Surrogate-model predictions

Crystal  Method  Remark  Work of separation [J/m²]
Ir(001)/V-terminated V3Si(111) interface  ML-r2SCAN+rVV10  this method has passed no lab check, and failed one on pairs that react  6.09
Pm-3m NdZn(111) on I4/mmm NbPd3(101)  ML-r2SCAN+rVV10  -  3.62
ThNi2(10-10) on top of YOF(0001)  ML-r2SCAN+rVV10  this method failed a lab check: work of separation  0.69
IrGe(001) on top of VRh3(110)  ML-r2SCAN+rVV10  -  3.89
RuO2(101) on top of FeAs2(010)  ML-r2SCAN+rVV10  this method failed a lab check: work of separation  1.36
P-31c Ti3O(0001) on Fd-3m NdMg2(100)  ML-r2SCAN+rVV10  -  2.79
Pt(111)/NbB(111) interface  ML-r2SCAN+rVV10  this method has passed no lab check, and failed one on pairs that react  4.94
LaRu2(111) on top of Ni3Si(111)  ML-r2SCAN+rVV10  -  2.86
CsICl2(01-12) on top of GaSe(0001) [P6_3/mmc]  ML-r2SCAN+rVV10  -  0.16
cubic CdS(110) on top of Dy2O2Te(103)  ML-r2SCAN+rVV10  -  0.69
BaNbO3(111) on top of Pt2Si3(0001)  ML-r2SCAN+rVV10  -  2.59
Ti3SiC2(0001) on top of LaSe(100)  ML-r2SCAN+rVV10  -  2.04
La2Pd2O5(100) on top of ScAl3N4(010) [wurtzite (11-20)]  ML-r2SCAN+rVV10  -  1.28
YRh2(100) on top of BiCuS2(100)  ML-r2SCAN+rVV10  this method failed a lab check: work of separation  2.33
Rh(111) on top of Co2Si(100)  ML-r2SCAN+rVV10  -  4.66
TiAl(101)/ZnWO4(010) interface  ML-r2SCAN+rVV10  this method failed a lab check: a work of adhesion's change between two substrates  2